Machine-learning estimates, not calculations

{"formula": "Cmc21 WP2(010) on Pm-3m MgPd(110)", "xc": "ML-estimated r²SCAN+rVV10", "separation work [J/m²]": 1.9}
{"formula": "Ta2C (01-11) [P-3m1] on Co2AlSi2 (01-11) [P-3m1]", "xc": "ML-estimated r²SCAN+rVV10", "separation work [J/m²]": 3.48}
{"formula": "FePt (001) [P4/mmm] on CoSi2 (110) [Fm-3m]", "xc": "ML-estimated r²SCAN+rVV10", "separation work [J/m²]": 4.34}
{"formula": "I4/mcm Mo2B(001) on Fm-3m VN(100)", "xc": "ML-estimated r²SCAN+rVV10", "separation work [J/m²]": 4.23}
{"formula": "YSi2 (103) [I4_1/amd] on Zr3O (0001) [R-3c]", "xc": "ML-estimated r²SCAN+rVV10", "separation work [J/m²]": 3.21}
{"formula": "Fm-3m Ir2P(100) on P-4m2 AlGaAs2(001) [zincblende (100)]", "xc": "ML-estimated r²SCAN+rVV10", "remark": "this method failed a lab check: work of separation", "separation work [J/m²]": 3.11}
{"formula": "Y3Ge4 (001) [Cmcm] on Pt2Si (101) [I4/mmm]", "xc": "ML-estimated r²SCAN+rVV10", "separation work [J/m²]": 2.54}
{"formula": "YPd3 (110) [Pm-3m] on Rb2SnCl6 (110) [Fm-3m]", "xc": "ML-estimated r²SCAN+rVV10", "remark": "this method failed a lab check: work of separation", "separation work [J/m²]": 1.54}
{"formula": "Ni3C (01-12) [R-3c] on MoO2 (101) [P4_2/mnm]", "xc": "ML-estimated r²SCAN+rVV10", "separation work [J/m²]": 2.43}
{"formula": "Pm-3m MgPd(110) on P63/mmc Nb2GaC(0001)", "xc": "ML-estimated r²SCAN+rVV10", "separation work [J/m²]": 3.42}
{"formula": "YB6 (110) [Pm-3m] on Pb3O4 (100) [Pbam]", "xc": "ML-estimated r²SCAN+rVV10", "remark": "this method failed a lab check: work of separation", "separation work [J/m²]": 2.6}
{"formula": "CaMoO4 (101) [I4_1/a] on SrMg2N2 (0001) [P-3m1]", "xc": "ML-estimated r²SCAN+rVV10", "separation work [J/m²]": 1.04}
{"formula": "Au (111) [Fm-3m] on Rh2P (110) [Fm-3m]", "xc": "ML-estimated r²SCAN+rVV10", "separation work [J/m²]": 2.4}
{"formula": "I4/mmm TiGa3(101) on P-6m2 MoP(10-11)", "xc": "ML-estimated r²SCAN+rVV10", "separation work [J/m²]": 3.05}
{"formula": "I4/mmm In(001) on I41/a SrAu2O4(110)", "xc": "ML-estimated r²SCAN+rVV10", "remark": "this method failed a lab check: work of separation", "separation work [J/m²]": 2.76}
{"formula": "LaNbO4 (22-1) [C2/c] on RbTmO2 (10-14) [R-3m]", "xc": "ML-estimated r²SCAN+rVV10", "separation work [J/m²]": 1.12}